At the ML-HSE level, the (001) facet of Cd2(S2O5)(SO3) (P-1) (from the bulk band edges) shows an electron affinity of 2.81 eV.
According to ML-r2SCAN+U shifted to the HSE06 gap, Na2Ni3F8 (C2/m) has an onset of direct absorption at 1 per μm of 6.54 eV.
According to ML-r²SCAN, YCo(CN)6 (P63/mmc) has a hole mass (in the ab plane) of 7.9 m_e.
At the ML-r2SCAN with spin–orbit coupling level, ThZnCu2S2Br6 (Pmc21) shows a conduction spin splitting coefficient α of 0.0853 eV Å.
According to ML-r2SCAN+rVV10, TiSnO3 (R-3) (at 300 K) has a frequency below which heat is carried (90%) of 129 cm-1.
At the ML-LDA level, K4PdBO3N (P4/nmm) shows a volume of 17.1 Å³ per atom.
At the ML-r2SCAN+U level, Mg2FeO2(GaO3) (Pbam) shows a log moment slope with log volume of 0.08.
According to ML-r²SCAN, Ce2ZrTiN5 (Cmc21) has an interband ε2 (1.5 eV) of 3.75.
According to ML-r2SCAN+rVV10, Ca2Bi3 (Immm) has a density of 7.39 g/cm³.
At the ML-r²SCAN level, Li14Tb7Fe3Si15 (Pmm2) shows a rms Fermi velocity of 2.67 ×10⁵ m/s.
At the ML-r2SCAN+rVV10 level, NaOsH2Br8 (P-1) shows an electron density of states mass of 5.6 m_e.
According to ML-r2SCAN shifted to the HSE06 gap, Cs4SnO4 (P-43n) has a refractive index at 589 nm of 1.80.
At the ML-r²SCAN level, CuSc5Se4 (I4/m) shows an elastic constant (C33) of 192 GPa.
According to ML-r²SCAN, BaYZn2As2 (R-3m) has an interband ε2 (1.25 eV) of 7.5.
According to ML-r2SCAN+rVV10, La4Sb2N (I4/mmm) has an interband ε2 (1 eV) of 13.1.
According to ML-r²SCAN, Sc5In3Bi2Pt5Rh2 (P4mm) has a reflectance (650 nm) of 54.1 %.